Estimates, from a fitted model

Columns: ML-estimated lowest direct gap [eV]; ML-estimated bulk modulus K [gigapascals]
AgBiBr3.2Cs2I2.8 = 2.25 21.2
Ba6Al2GaAs2N5 = 1.23 53
CaP3 = 1.25 53
Al2S3SeTl2 = 2.25 31.7
LaMoN3 (R3c) = 1.90 158